Estimates, from a fitted model

ML-estimated dielectric constant
Nd(NO3)(TeO4)·3H2O is 7.6
KAlSe2 is 7.9
Na2BeCl4 is 5.5
Pr3SbO7 is 23.2
CrO6PrSe is 12.5
CoPrSe3 is 20.9
F2Pt is 5.9
HoMo2NaO8 is 10.7
CeIrO6Ti is 27.3
NO2PbTa is 184
Be0.3Mg0.7O (Fm-3m) is 9.8
ClPd is 8.2
Ba2H8SnO8 is 9.8
Ca2O7SiSm2 is 15.3
B3GdO10Sr4 is 10.7
CuCl0.5Br1.5 is 6.8